# Estimates from a network trained on simulations for materials that may not exist (not first-principles results)

amorphous Ti0.9Sm0.1O1.19N0.51 on GaN | ML-r2SCAN with hybrid band edges (remark: a learned potential made the glass; this method failed a lab check; 4f levels left out) | electron barrier 0.14 eV